Predictions of a model fitted to DFT for real and hypothetical materials (not simulated directly):

Calculations on amorphous Si24Sb23Te53 with ML-HSE06 (remark: a learned potential made the glass) yield an estimated gap without tail states of 1.51 eV. Calculations on amorphous Si37Ga3S60 with ML-r2SCAN+D3 (remark: a learned potential made the glass) yield an estimated gap without tail states of 2.72 eV. Calculations on amorphous Si64Sc20Al16 oxynitride with 37% N with ML-HSE06 (remark: a learned potential made the glass) yield an estimated gap with tail states of 4.20 eV. With ML-r2SCAN, we obtain for amorphous Si68Ta25La7 oxynitride with 19% N (remark: a learned potential made the glass) an estimated gap with tail states of 2.78 eV. With ML-HSE06, we obtain for amorphous Si56Sb24Se20 (remark: a learned potential made the glass) an estimated gap without tail states of 1.68 eV. With ML-r2SCAN, we obtain for amorphous Al0.52Zn0.39Y0.09O0.736N0.379 (remark: a learned potential made the glass) an estimated gap with tail states of 2.45 eV. Calculations on amorphous Si0.89Sr0.11O0.985N0.604 with ML-r2SCAN (remark: a learned potential made the glass) yield an estimated gap with tail states of 3.41 eV. With ML-r2SCAN, we obtain for amorphous 61.8MgO·21.2Al2O3·17SiO2 (remark: a learned potential made the glass) an estimated gap with tail states of 3.83 eV. With ML-HSE06, we obtain for amorphous 86.4GeO2·13.6Al2O3 (remark: a learned potential made the glass) an estimated gap with tail states of 4.71 eV. With ML-HSE06, we obtain for amorphous Ga88Mg12 oxynitride with 35% N (remark: a learned potential made the glass) an estimated gap with tail states of 3.14 eV. With ML-r2SCAN+D3, we obtain for amorphous Ge22As26Sb22Te24Se6 (remark: a learned potential made the glass) an estimated gap without tail states of 1.05 eV. With ML-r2SCAN+D3, we obtain for amorphous Si21Ga11Te68 (remark: a learned potential made the glass) an estimated gap without tail states of 1.22 eV. Calculations on amorphous Sb10Si3Ge47Te40 with ML-HSE06 (remark: a learned potential made the glass) yield an estimated gap without tail states of 1.26 eV. With ML-r2SCAN, we obtain for amorphous Si0.52Al0.48O1.194N0.377 (remark: a learned potential made the glass) an estimated gap with tail states of 3.65 eV. With ML-HSE06, we obtain for amorphous Si0.89Sc0.11O1.694N0.168 (remark: a learned potential made the glass) an estimated gap with tail states of 4.99 eV. With ML-HSE06, we obtain for amorphous Al49Si32La19 oxide (remark: a learned potential made the glass) an estimated gap with tail states of 5.56 eV. Calculations on amorphous Ta39Mg31Al30 oxide with ML-r2SCAN (remark: a learned potential made the glass) yield an estimated gap with tail states of 3.94 eV. With ML-r2SCAN, we obtain for amorphous Si78Al17La5 oxynitride with 24% N (remark: a learned potential made the glass) an estimated gap with tail states of 3.55 eV. Calculations on amorphous Ge10As33Se57 with ML-HSE06 (remark: a learned potential made the glass) yield an estimated gap without tail states of 2.24 eV. With ML-HSE06, we obtain for amorphous 40.8Y2O3·45.1SrO·14.1SiO2 (remark: a learned potential made the glass) an estimated gap with tail states of 4.66 eV. With ML-HSE06, we obtain for amorphous Ga89Al11 oxide (remark: a learned potential made the glass) an estimated gap with tail states of 4.16 eV. With ML-HSE06, we obtain for amorphous Ge16Sb12Te72 (remark: a learned potential made the glass) an estimated gap without tail states of 1.18 eV. With ML-HSE06, we obtain for amorphous 66.4Al2O3·15.5Ta2O5·18.2SiO2 (remark: a learned potential made the glass) an estimated gap with tail states of 5.14 eV. With ML-r2SCAN, we obtain for amorphous Al79Sc21 oxynitride with 22% N (remark: a learned potential made the glass) an estimated gap with tail states of 3.22 eV.